Surrogate-model predictions

Q: What does ML-predicted HSE06 give for Nb on Hf's site next to W on Hf's site in monoclinic HfO2 (remark: shallow levels aren't counted)?
A: The distance of the +2/+1 level below the conduction band is 2.39 eV.